Neural-network predictions for materials that may not exist.

AgNiTe2 (space group R-3m), (0001) surface by ML-r2SCAN meta-GGA → E_surf 0.41 J/m2
HfFe4Si2 (hafnium iron silicide) (space group P42/mnm), (101) face by ML-r2SCAN meta-GGA → E_surf 2.21 J/m2
Al1 Ba3 C9 Dy3 He1 (space group P212121), (010) face by ML-r2SCAN meta-GGA → E_surf 0.79 J/m2
Tm-Tl-Ga-Au compound Tm5Tl3Ga8Au (space group P1), (100) face by ML-r2SCAN meta-GGA → E_surf 0.93 J/m2
Yb-Zn-In compound Yb2ZnIn (space group Pm-3m), (221) face by ML-r2SCAN meta-GGA → E_surf 1.00 J/m2
La2Zn2Si (lanthanum zinc silicide) (space group C2/m), (001) face by ML-DFT (PBEsol) → E_surf 0.91 J/m2
Sm-Ir-In compound Sm5Ir2In (space group I4/mcm), (312) face by ML-r2SCAN meta-GGA → E_surf 0.99 J/m2
Ra3TiO5 (radium titanium oxide) (space group I4/mcm), (100) face by ML-r2SCAN meta-GGA → E_surf 0.66 J/m2